BeGeAsP (space group Cc), vacancy on the Be sublattice | an ML model of the study of a defect (r2SCAN, against HSE06's band edges) (remark: further charges may be stable) | defect formation energy E_f (EF at midgap, most favorable chemical potentials): 2.1 eV
Bi₃LaTe₆ (space group R3̄m), interstitial Bi, under the most favorable growth conditions for the defect | ML-r2SCAN+rVV10 with HSE06 band edges (remark: further charges may be stable) | formation energy (EF = Eg/2): 0.9 eV
Hf₃Gd₄O₁₂ (space group R3), antisite Hf on the Gd sublattice, under the most favorable growth conditions for the defect | ML-r2SCAN with HSE06 band edges (remark: further charges may be stable) | formation energy (EF = Eg/2): -1.3 eV
NaKTe (space group Pnma), Mg at the Na position, under the most favorable growth conditions for the defect | ML-r2SCAN+rVV10 with HSE06 band edges (remark: further charges may be stable) | formation energy (EF = Eg/2): -0.3 eV
TiPdGe (space group F-43m), interstitial Ag | an ML model of the study of a defect (r2SCAN, against HSE06's band edges) (remark: further charges may be stable) | defect formation energy E_f (EF at midgap, most favorable chemical potentials): 2.8 eV
Sc5C2Br9 (space group P-1), interstitial Li | an ML model of the study of a defect (r2SCAN+rVV10, against HSE06's band edges) (remark: further charges may be stable) | defect formation energy E_f (EF at midgap, most favorable chemical potentials): -0.2 eV
PbK₄O₄ (space group P1̄), antisite Pb on the K sublattice, under the most favorable growth conditions for the defect | ML-r2SCAN with HSE06 band edges (remark: further charges may be stable) | formation energy (EF = Eg/2): 0.1 eV
La₂Si₂O₇ (space group P1̄), F at the O position, under the most favorable growth conditions for the defect | ML-r2SCAN with HSE06 band edges (remark: further charges may be stable) | formation energy (EF = Eg/2): 0.1 eV
Mg2HgS3 (space group Fdd2), Al on Mg's site, in the growth that favours it most | ML-r2SCAN with HSE06 band edges (remark: further charges may be stable) | formation energy (EF = Eg/2): -0.4 eV
SnGe₃Se₄ (space group Pm), Cr at the Sn position, under the most favorable growth conditions for the defect | ML-r2SCAN with HSE06 band edges (remark: further charges may be stable) | formation energy (EF = Eg/2): 1.1 eV
SrCa₄Ge₂N₆ (space group Fddd), vacancy on the N sublattice, under the most favorable growth conditions for the defect | ML-r2SCAN with HSE06 band edges (remark: further charges may be stable) | formation energy (EF = Eg/2): 0.8 eV
TaAlSr₄O₈ (space group P2₁/c), Pr at the Sr position, under the most favorable growth conditions for the defect | ML-r2SCAN with HSE06 band edges (remark: further charges may be stable) | formation energy (EF = Eg/2): -1.3 eV